Machine-learning estimates for materials that may not exist:

1. Sc2O3 in Ia-3, O-site S: ML-HSE06 (remark: further charges may be stable) (+1/0) thermodynamic transition level above the valence band edge 1.48 eV